Neural-network predictions for real and hypothetical materials (not calculations).

Task: estimate the ML-HSE06 result for Ni on the Zr site in B6Ba6O18SrZr [R-3, no. 148] (remark: further charges may be stable).
Answer: acceptor ionization energy (0/-1) 1.01 eV

Q: What does ML-r2SCAN with HSE06 band edges give for a N antisite on the Be site in BeGa2N4Si [I-42m, no. 121] (remark: further charges may be stable)?
A: The acceptor ionization energy (0/-1) is 2.53 eV.

Q: What does ML-r2SCAN with HSE06 band edges give for N on the O site in LaO4Ta [Pnc2, no. 30] (remark: further charges may be stable)?
A: The acceptor ionization energy (0/-1) is 1.87 eV.

Task: estimate the ML-HSE06 result for a vacant P site in O6PSrTa [P-31c, no. 163] (remark: further charges may be stable).
Answer: acceptor ionization energy (0/-1) 2.09 eV

Q: What does ML-DD-RSH-CAM give for interstitial H in Ag2Zr4O9 [C2/m] (remark: further charges may be stable)?
A: The acceptor ionization energy (0/-1) is 3.89 eV.

Task: estimate the ML-HSE06 result for Te on the O site in BaC4Mg3O12 [R32, no. 155] (remark: further charges may be stable).
Answer: acceptor ionization energy (0/-1) 5.02 eV

Task: estimate the ML-HSE06 result for Cl on the S site in CCuNS [R3m, no. 160] (remark: further charges may be stable).
Answer: acceptor ionization energy (0/-1) 0.87 eV

Task: estimate the ML-r2SCAN with HSE06 band edges result for a vacant P site in BPSi [C2/c, no. 15] (remark: further charges may be stable).
Answer: acceptor ionization energy (0/-1) 0.96 eV